Machine-learning estimates, not calculations

[ML-predicted HSE06] 4H-SiC (P6₃mc, #186), Te at the C position paired with vanadium at the C position (remark: shallow levels aren't counted): (+/0) thermodynamic transition level above the valence band edge = 2.63 eV
[estimated r2SCAN] TiO2 (P42/mnm), Fe on interstitial sites with charge +2, rutile: rate-limiting migration barrier = 1.55 eV
[ML-HSE06] orthorhombic Si2N2O, single Cr interstitial next to an interstitial Cl atom: binding energy (positive if they attract) (Cl_i(-1) + Cr_i(+1) → Cl_i–Cr_i(0)) = 1.81 eV
[ML-predicted r2SCAN] zinc-blende CdTe, +1 state of the N_Te-V_Te pair: activation energy for migration = 1.54 eV
[ML-HSE06] bulk 2H-MoS2, substitutional Be on the Mo site with Be occupying one Mo site as its nearest neighbour (remark: shallow levels aren't counted): transition level above valence band (-2/-3) = 1.03 eV
[ML-estimated HSE06] bixbyite In2O3 (Ia-3), S_O-Sb_In pair (remark: shallow levels aren't counted): energy of the +4/+2 transition above the valence band top = 0.88 eV
[ML-estimated r2SCAN] Si3N4, interstitial As atom in charge state 0, β-phase: migration energy = 0.26 eV
[estimated r2SCAN] ZnS (F-43m), 0 state of Zr interstitial, zinc-blende: diffusion barrier = 1.29 eV
[ML-HSE06] monoclinic HfO2, Ag_Hf-F_O pair: binding energy (positive if they attract) (Fermi level at mid-gap) = 1.38 eV
[estimated HSE06] monoclinic ZrO2 (P21/c), Re on the Zr sublattice directly beside Mg at a site normally held by Zr: defect-pair binding energy for Mg_Zr(-2) + Re_Zr(-1) → Mg_Zr–Re_Zr(-3) = -0.19 eV
[surrogate HSE06] cuprite Cu2O, I occupying one O site directly beside the Zr-on-Cu substitution (remark: shallow levels aren't counted): position of the +1/0 level above the VBM = 0.76 eV
[estimated HSE06] hexagonal GaN, K_Ga substitutional defect paired with Ni at an interstitial site at nearest-neighbour distance: Fermi-level-dependent binding energy at mid-gap = 1.89 eV
[ML-HSE06] Hf0.5Zr0.5O2 in hafnia's polar orthorhombic form, with Hf and Zr in alternate (001) planes, Y on Zr's site next to interstitial Co: binding energy evaluated at the conduction band's bottom = 0.07 eV
[estimated HSE06] wurtzite BeO (P63mc), Hf on the Be sublattice as a nearest neighbour of the H_i defect: binding energy for all-neutral constituents = 4.3 eV
[ML-predicted HSE06] hexagonal La2O3, Be occupying one La site as a nearest neighbour of substitutional N on the O site: neutral binding energy = 1.63 eV
[estimated HSE] alpha-quartz silicon dioxide, complex formed by a vanadium interstitial defect and Ge on the Si site: E_bind for (Ge(Si)-vanadiumᵢ)⁰ formed from Ge(Si)⁰ + vanadiumᵢ⁰ (isolated defects minus complex) = 1.18 eV
[ML-estimated HSE06] zinc-blende GaP, vacant P site directly beside Ca substituting for Ga: stabilization energy of the pair in Ca_Ga(-1) + v_P(0) → Ca_Ga–v_P(-1) = 1.17 eV
[estimated HSE06] ZrSiO4, Te_O-V_O pair, q = +2, zircon-type: activation energy for migration = 3.53 eV
[ML-predicted HSE06] crystalline InGaZnO4, with Ga and Zn ordered in rows, nearest-neighbor pair of strontium in place of one zinc atom and a magnesium atom occupying a zinc site (remark: shallow levels aren't counted): (+2/+1) level measured from the valence band maximum = 0.02 eV
[ML-predicted HSE06] SiGe, ordered as zinc blende (the real alloy is random), Pd on Si's site next to interstitial C: binding energy of the 0 complex = 1.01 eV
[ML-predicted HSE06] monoclinic Ga2O3, cadmium substituting for gallium next to an extra, interstitial cobalt atom (remark: shallow levels aren't counted): energy of the +2/+1 transition above the valence band top = 0.38 eV
[ML-estimated HSE06] diamond cubic Si (Fd-3m), one Ni atom in an interstitial position in the first coordination shell of one Mn atom in an interstitial position: binding energy of the 0 complex = 0.34 eV
[ML-estimated r2SCAN] quartz-type GeO2, S interstitial with charge -2: migration barrier = 0.48 eV
[ML-estimated r2SCAN] BAs, interstitially diffusing Br, q = -1, zinc-blende: migration energy = 1.52 eV